These calculated values have been blurred a little, so none is exact

approximate HSE06 predicts that the Au-on-Si substitution and C on the Si sublattice side by side in diamond cubic Si has a binding energy (positive if they attract) (Au_Si(0) + C_Si(0) → Au_Si–C_Si(0)) of -0.04 eV. approximate HSE06 predicts that substitutional Ta on the W site with O at a site normally held by Se as its nearest neighbour in 2H-WSe2 has a charge-conserving binding energy for O_Se(0) + Ta_W(-1) + h⁺ → O_Se–Ta_W(0) of 0.77 eV. approximate HSE06 predicts that magnesium on the gallium site beside calcium at a gallium site in wurtzite GaN (space group P63mc) (remark: the host may rearrange around Ca_Ga–Mg_Ga(+1)) has a binding energy of the pair in charge state +1 of 0.49 eV. approximate HSE06 gives a nearest-neighbor pair of a H interstitial and a vacancy on the W site in tungstenite (WS2) (space group P63/mmc) a binding energy (positive if they attract) (v_W(-1) + H_i(+1) → v_W–H_i(0)) of 1.87 eV. approximate HSE06 gives the Ge_Al-V_O pair in sapphire (Al2O3) (remark: Ge_Al–v_O can rearrange into a lower defect) a CBM-referenced depth of ε(-1/-2) of 1.54 eV. approximate HSE06 gives substitutional beryllium on the indium sublattice paired with cadmium at an indium site in ZB InP a fixed-charge binding energy (q = -2) of -0.15 eV. approximate HSE06 gives F on O's site next to a vacancy of Ge in quartz-type GeO2 (remark: F_O–v_Ge can rearrange into a lower defect) a 0/-1 level below the conduction band minimum of 2.59 eV. approximate HSE06 predicts that Si on the Hf sublattice with one Ga atom in place of a host Hf atom as its nearest neighbour in Hf0.5Zr0.5O2 in hafnia's polar orthorhombic form, with Hf and Zr in alternate (001) planes (remark: some electrons of Ga_Hf–Si_Hf(-3) may be the host's own; some electrons of Si_Hf(-2) may be the host's own) has a binding energy (positive if they attract) (Ga_Hf(-1) + Si_Hf(-2) → Ga_Hf–Si_Hf(-3)) of 0.13 eV. approximate r2SCAN gives the -2 state of vacancy-assisted Ni on Mg sites (with V_Mg) in rock-salt MgO (unpaired electrons: 2) a migration barrier (in all three dimensions) of 1.53 eV. approximate HSE06 gives the nearest-neighbour configuration of an empty O lattice site and one F atom in place of a host O atom in bromellite (BeO) (remark: F_O–v_O(-2) has rearranged away from the named sites) a -1/-2 thermodynamic level (from VBM) of 8.86 eV. approximate r2SCAN gives the +1 state of interstitial Ta atoms in germanium (unpaired electrons: 2) a hopping barrier for long-range diffusion (in all three dimensions) of 1.32 eV. approximate r2SCAN gives Au interstitial with charge -1 in bixbyite Sc2O3 (remark: In r2SCAN a form with the displaced host atom further from the guest, or the host further rearranged, lies up to 0.8 eV below the lowest compact form) a migration barrier (in all three dimensions) of 1.81 eV. approximate HSE06 gives one N atom in place of a host P atom adjacent to a vacancy on the Ga sublattice in zinc-blende GaP (space group F-43m) (remark: N_P–v_Ga can rearrange into a lower defect) a -1/-2 level relative to the VBM of 0.85 eV. approximate HSE06 predicts that a single Zr vacancy immediately neighbouring the V_O defect in ZrSiO4 (space group I41/amd) (remark: v_Zr(-4) may not be converged) has an energy gain upon v_O(+2) + v_Zr(-4) → v_O–v_Zr(-2) of 3.54 eV. approximate HSE06 gives substitutional F on the O site as a nearest neighbour of a vacant Hf site in monoclinic HfO2 (remark: the host may rearrange around F_O–v_Hf(-1)) a -1/-3 level relative to the VBM of 1.48 eV. approximate HSE06 predicts that Al on Si's site next to F on O's site in α-quartz SiO2 has a pair binding energy at total charge +1 of 0.98 eV. approximate r2SCAN gives Au atom at an interstitial site [+1] in rhombohedral LiTaO3 (remark: The r2SCAN search in 80 sites also met a path whose top is at only about 1.3 eV) a migration enthalpy (within the (0 0 1) plane) of 1.45 eV. approximate HSE06 gives oxygen replacing a carbon atom next to substitutional silicon on the carbon sublattice in 4H-SiC a binding energy (positive if they attract) (O_C(+2) + Si_C(0) → O_C–Si_C(+2)) of -0.33 eV. approximate HSE06 predicts that nitrogen in place of one carbon atom beside arsenic at a carbon site in cubic diamond (C) has a stabilization energy of the pair in As_C(+1) + N_C(-1) → As_C–N_C(0) of 2.46 eV. approximate HSE06 predicts that a nearest-neighbor pair of a H_i interstitial and substitutional C on the Si sublattice in SiGe, ordered as zinc blende (the real alloy is random) (remark: C_Si–H_i can rearrange into a lower defect; C_Si(0) can rearrange into a lower defect) has a binding energy (positive if they attract) (C_Si(0) + H_i(0) → C_Si–H_i(0)) of 1.52 eV. approximate HSE06 predicts that Al on Ga's site next to C on O's site in monoclinic Ga2O3 has a binding energy of the -2 complex of -0.33 eV. approximate HSE06 predicts that the interstitial P atom in charge state +5 in Y2O3 (space group Ia-3) (bixbyite) (remark: r2SCAN's barrier changed by -0.50 eV from the smaller supercell to the larger, so it may not be converged in the cell's size) has a rate-limiting migration barrier (in all three dimensions) of 2.65 eV. approximate HSE06 gives interstitial H directly beside a vacancy left by a missing O atom in hafnon, HfSiO4 (remark: the atom fills the vacancy) a +1/-1 level relative to the VBM of 5.44 eV. approximate HSE06 predicts that a single As atom replacing B in the first coordination shell of As at a site normally held by B in zinc-blende BAs has a +1/0 charge-state transition energy above the VBM of 0.93 eV.